{"compound": "Y0.53Si0.47O1.608N0.085 glass", "method": "ML-r²SCAN", "remark": "a learned potential made the glass", "estimated bandgap energy with band tails included [eV]": 4.2}
{"compound": "44.3Ta2O5·29.6Al2O3·26.1TiO2 glass", "method": "ML-r²SCAN+rVV10", "remark": "a learned potential made the glass", "formation energy [eV/atom]": -3.1}
{"compound": "IrSn on AlGaSb2(001)", "method": "ML-r²SCAN with HSE06 band edges", "remark": "this method failed a lab check", "n-type Schottky barrier [eV]": 0.5}
{"compound": "TcPd3 (312) surface", "space_group": "C2/m, #12", "method": "ML-r²SCAN", "work function φ [eV]": 4.9}
{"compound": "ZrIr2 on c-BN(110)", "method": "ML-r²SCAN with HSE06 band edges", "remark": "this method failed a lab check", "n-type Schottky barrier [eV]": 2.9}
{"compound": "GaAu3Zn7", "space_group": "R-3c, #167", "method": "ML-r²SCAN", "plasma frequency [eV]": 5.4}
{"compound": "Ta7Bi", "space_group": "Pm-3", "method": "ML-r²SCAN", "B_0 [GPa]": 193}
{"compound": "Ag3VSe4", "space_group": "P-43m, #215", "method": "ML-r²SCAN", "formation energy from the elements [eV/atom]": -0.4}
{"compound": "film of PtGa2 on H-terminated diamond (001)", "method": "ML-r²SCAN with HSE06 band edges", "remark": "this method failed a lab check", "n-type Schottky barrier [eV]": 4.9}
{"compound": "SrMn3Ge2", "space_group": "P63/mmc, #194", "method": "ML-r²SCAN", "formation energy from the elements [eV/atom]": -0.4}
{"compound": "film of Pd2Si on Cd2SeTe (110)", "method": "ML-r²SCAN", "energy per unit interface area [J/m2]": 0.9}
{"compound": "Fm-3m SrTe (100) deposited on Fm-3m Mg2Si (110)", "method": "ML-r²SCAN+rVV10 with HSE06 band edges", "valence band offset ΔE_v (positive if lower in Mg2Si) [eV]": -1.4}